Surrogate-model predictions

ML-r²SCAN+rVV10 gives TaN(10-10) (P-6m2)/orthorhombic Ca2Ge(001) (remark: this method failed a lab check: work of separation) a work of separation of 1.4 J/m².